Li₂BeGeTe₄(1 0 0) surface (I4̄) was studied in ML-RPBE, where its E_ads(H) from RPBE equals 0.50 eV.

Nb₂MoIn (P4/mmm) was studied in ML-r²SCAN, where its orientation-averaged linear expansion coefficient α(300 K) equals 7.4 ppm/°C.

the amorphous Zn₀.₇Ti₀.₃O₁.₃/4H-SiC interface was studied in ML-r²SCAN with hybrid band edges (remark: a learned potential made the glass; this method failed a lab check), where its conduction band discontinuity (Zn₀.₇Ti₀.₃O₁.₃ relative to 4H-SiC) equals -0.58 eV.

Within ML-r²SCAN, NiPdAs₂(0001) surface (P3̄m1) is found to have a work function of 4.76 eV.

Sr₂CuAg₂Ge₂Au (R3̄) was studied in ML-r²SCAN+rVV10, where its ħω_p equals 3.70 eV.

Mg2AgGa7 (P-4m2) was studied in ML-r²SCAN, where its E_form equals -0.05 eV atom⁻¹.

the Ga₀.₆₈₇₅In₀.₃₁₂₅P–Si heterointerface, (110) orientation, at the in-plane lattice constant of ZnSe was studied in ML-HSE06 + spin-orbit coupling (remark: this method failed a lab check), where its ΔEc (Si relative to In₀.₃₁₂₅Ga₀.₆₈₇₅P) equals -0.55 eV.

Within ML-r²SCAN, the (010) surface of InP (Pnnm) is found to have an ionisation energy of 5.40 eV.